Estimates, from a fitted model

compound | ML-estimated heat of formation [eV/atom]
NdSCl: -2.54
Ni2ScGe: -0.67
PtAu$_{5}$: 0.01
Zr$_{2}$Sn$_{3}$Sb$_{2}$S$_{10}$: -0.90
Li$_{2}$Zn$_{11}$: -0.16
BiH3: 0.28
Al$_{3}$Sc$_{0.45}$Hf$_{0.55}$: -0.45
Sr$_{3}$Si$_{4}$: -0.47
Ni$_{2}$Pt: -0.09
Cmc2$_{1}$ H$_{2}$S$_{3}$: -0.06
Fe$_{2}$Ge$_{4}$O$_{16}$Zr$_{3}$: -2.51
Cu2Sn: -0.05
TiO(ClO3)2: -0.79
NaAuBr$_{4}$: -0.74
PtN: 0.35
CuPH$_{3}$O$_{5}$: -1.55
Cl2Pr2Te2: -2.12
Sr2ZrO4: -3.51
Li$_{3}$Ga$_{4}$PO$_{10}$: -2.43
Ag$_{3}$AsSe$_{4}$: -0.11
Rb$_{2}$LiNdCl$_{6}$: -2.44
B$_{4.222}$C$_{0.8}$Ti$_{0.2}$: -0.17
LaCu$_{11}$: -0.08
SrGd$_{2}$H$_{8}$: -0.62
CaSr$_{5}$O$_{6}$: -3.11
K$_{2}$Ag$_{2}$: 0.06
YAg7Te3S11: -0.33
Ti$_{2}$Nb: -0.03
K$_{2}$GeCl$_{4}$: -1.69
IrPbO$_{3}$: -1.02
Gd$_{0.8}$La$_{0.2}$MgO$_{2.968}$: -3.35
CsHgSeI: -0.90